# Output of a DFT surrogate (not first-principles results)

Task: estimate the ML-hybrid DFT (HSE06) result for Va(O) in strontium chlorovanadate (Sr5V3O12Cl) in P6_3/m (remark: further charges may be stable).
Answer: (+/0) level relative to the valence band maximum 4.09 eV

Task: estimate the ML-hybrid DFT (HSE06) result for Se(N) in LiSi2N3 in Cmc2_1 (remark: further charges may be stable).
Answer: (+/0) level relative to the valence band maximum 4.75 eV

Task: estimate the ML-hybrid DFT (HSE06) result for Ag on Be's site in AgBe2TlSe4 in I-42m (remark: further charges may be stable).
Answer: (+/0) level relative to the valence band maximum 0.04 eV

Task: estimate the ML-r²SCAN with HSE06 band edges result for v(Al) in strontium aluminate (SrAl2O4) in P2_1/c (remark: further charges may be stable).
Answer: (+/0) level relative to the valence band maximum 1.76 eV

Task: estimate the ML-r²SCAN with HSE06 band edges result for H(i) in Sc2WO6 in P2_12_12_1 (remark: further charges may be stable).
Answer: (+/0) level relative to the valence band maximum 3.95 eV

Q: What does ML-r²SCAN with HSE06 band edges give for Ge(Al) in C54 RuAl2 (remark: further charges may be stable)?
A: The (+/0) level relative to the valence band maximum is 0.54 eV.

Task: estimate the ML-hybrid DFT (HSE06) result for In(Te) in chalcopyrite copper indium telluride (remark: further charges may be stable).
Answer: (+/0) level relative to the valence band maximum 0.51 eV

Task: estimate the ML-DD-RSH-CAM result for In(Sr) in strontium indate (SrIn2O4) in Fd-3m (remark: further charges may be stable).
Answer: (+/0) level relative to the valence band maximum 4.59 eV

Task: estimate the ML-r²SCAN with HSE06 band edges result for Li(Cd) in CdGeAsP in I2_12_12_1 (remark: further charges may be stable).
Answer: (+/0) level relative to the valence band maximum 0.01 eV

Task: estimate the ML-DD-RSH-CAM result for H(i) in LaTa3O9 in C2/m (remark: further charges may be stable).
Answer: (+/0) level relative to the valence band maximum 4.81 eV

Q: What does ML-hybrid DFT (HSE06) give for Se(As) in silicon diarsenide (SiAs2) in Pbam (remark: further charges may be stable)?
A: The (+/0) level relative to the valence band maximum is 1.27 eV.

Q: What does ML-hybrid DFT (HSE06) give for Sb on Ge's site in Cu2CdGeSe3S in Cm (remark: further charges may be stable)?
A: The (+/0) level relative to the valence band maximum is 0.82 eV.

Q: What does ML-r²SCAN+rVV10 with HSE06 band edges give for Li(S) in LiBiS2 in P3m1 (remark: further charges may be stable)?
A: The (+/0) level relative to the valence band maximum is 1.93 eV.

Task: estimate the ML-r²SCAN with HSE06 band edges result for Sc on Ca's site in CaGe2O5 in Pbam (remark: further charges may be stable).
Answer: (+/0) level relative to the valence band maximum 4.77 eV

Task: estimate the ML-hybrid DFT (HSE06) result for Ho(Sr) in orthorhombic perovskite strontium hafnate in Pnma (remark: further charges may be stable; 4f levels left out).
Answer: (+/0) level relative to the valence band maximum 5.75 eV

Task: estimate the ML-hybrid DFT (HSE06) result for V on B's site in Mg5CuBTe3S4 in P21/c (remark: further charges may be stable).
Answer: (+/0) level relative to the valence band maximum 0.09 eV